Approximate values from a learned model for possibly hypothetical materials:

When Rb3PaBr6 [P21/c] is calculated with ML-r²SCAN+rVV10, the energy of cohesion is 3.57 eV atom⁻¹.
When KGa2Mo6N9 [P-6c2] is calculated with ML-r2SCAN, the energy of cohesion is 5.12 eV atom⁻¹.
When ZnNb [Cmcm] is calculated with ML-r2SCAN, the energy of cohesion is 4.06 eV atom⁻¹.
When Y4SbNO2 [Cmcm] is calculated with ML-r²SCAN+rVV10, the energy of cohesion is 6.23 eV atom⁻¹.
When Rb2La2Cl9F3 [Cc] is calculated with ML-r²SCAN+rVV10, the energy of cohesion is 4.02 eV atom⁻¹.
When Th5Si4 [R3m] is calculated with ML-r2SCAN, the energy of cohesion is 6.06 eV atom⁻¹.
We ran ML-r2SCAN on MgPdAuGa [Pmmm] and found that its energy of cohesion is 3.54 eV atom⁻¹.
We ran ML-r²SCAN+rVV10 on Cs2KInSb2 [Ibam] and found that its energy of cohesion is 2.40 eV atom⁻¹.
We ran ML-r2SCAN on Ca2GaZrO6 [P21/c] and found that its energy of cohesion is 5.84 eV atom⁻¹.
We ran ML-r2SCAN on ZnSi(SO4)3 [R3c] and found that its energy of cohesion is 4.50 eV atom⁻¹.
When Y3Sc12Ti4InSb16 [Immm] is calculated with ML-r2SCAN, the energy of cohesion is 4.40 eV atom⁻¹.
When BiSc6Se3 [P21/m] is calculated with ML-r2SCAN, the energy of cohesion is 4.60 eV atom⁻¹.